- La2AgGaS5 (#36): ML-r²SCAN largest longitudinal d 7.5 pC/N
- CaGeOS2 (Pc): ML-r²SCAN largest longitudinal d 5.5 pC/N
- Bi12RuO20 (#197): ML-r²SCAN largest longitudinal d 25.1 pC/N
- Zn3Ga2Te6 (#146): ML-r²SCAN+rVV10 and r²SCAN largest longitudinal d 1.6 pC/N
- Ba3FeAsO7 (#107): ML-r²SCAN+U and HSE06 largest longitudinal d 12.9 pC/N
- AgCd2GaSe4 (#121): ML-r²SCAN largest longitudinal d 5.4 pC/N
- Y3(TeS6)(BS3) (P63): ML-r²SCAN largest longitudinal d 8.7 pC/N
- Sr4H5LiO6 (#33): ML-r²SCAN+rVV10 and r²SCAN largest longitudinal d 2.1 pC/N
- ZnWSe2C2 (#187): ML-r²SCAN+U+rVV10 and HSE06 largest longitudinal d 1.2 pC/N
- ZnMn2SnO6 (R3): ML-r²SCAN+U and HSE06 largest longitudinal d 4.8 pC/N
- Li4PbPtO6 (#5): ML-r²SCAN largest longitudinal d 6.8 pC/N
- La3(TeO6)(AcO3) (P63): ML-r²SCAN largest longitudinal d 3.2 pC/N
- Ag4FeGe2S7 (C2): ML-r²SCAN and PBEsol+U largest longitudinal d 7.0 pC/N
- MgMnY4Se8 (#216): ML-r²SCAN and HSE06 largest longitudinal d 1.6 pC/N
- SrCaZnWO6 (#7): ML-r²SCAN+U and HSE06 largest longitudinal d 3.6 pC/N
- Al5Te2P3Se (#9): ML-r²SCAN+rVV10 and r²SCAN largest longitudinal d 1.6 pC/N
- Sr6Cr3Br2ClO9 (#17): ML-r²SCAN+U and HSE06 largest longitudinal d 0.8 pC/N
- Nd3MnAlSe7 (#173): ML-r²SCAN and HSE06 largest longitudinal d 42.1 pC/N
- Nd3MnGaS7 (#173): ML-r²SCAN and HSE06 largest longitudinal d 42.2 pC/N
- PtSb2S6 (C2): ML-r²SCAN+rVV10 and r²SCAN largest longitudinal d 11.3 pC/N
- ordered Hg0.2Zn0.8Te (#156): ML-r²SCAN+rVV10 and r²SCAN largest longitudinal d 1.5 pC/N
- N4H5LiO6 (#4): ML-r²SCAN+rVV10 and r²SCAN largest longitudinal d 5.5 pC/N
- ordered Hg0.25Mg0.75Te (#146): ML-r²SCAN largest longitudinal d 4.8 pC/N
- PtP2S6 (#5): ML-r²SCAN+rVV10 and r²SCAN largest longitudinal d 2.6 pC/N